Q: What does ML-DFT-r2SCAN give for a (011) slab of Y5Sn2Se2 (space group Cmce, No. 64)?
A: The surface energy is 0.89 J/m2.

Q: What does ML-DFT-r2SCAN give for a (110) slab of CeRhGe (space group C2/m, No. 12)?
A: The surface energy is 1.17 J/m2.